Machine-learning estimates, not calculations

According to estimated r²SCAN+rVV10, C2/m Nb2Se(001) on I4/mmm VNi3(001) has an ideal work of separation (W_sep) of 2.57 J m-2. According to estimated r²SCAN+rVV10, P6/mmm SrPd5(0001) on R-3m Sr3V2O8(0001) (remark: this method failed a lab check: work of separation) has an ideal work of separation (W_sep) of 1.34 J m-2.